Estimated by a model fitted to DFT

[ML-r2SCAN+rVV10] orthorhombic Ba2ZnSb2(010) deposited on cubic ZnAl2S4(100): work of separation = 0.84 J m-2
[ML-r2SCAN+rVV10] tetragonal RuO2(100) deposited on orthorhombic Cr3C2(001): work of separation = 4.12 J m-2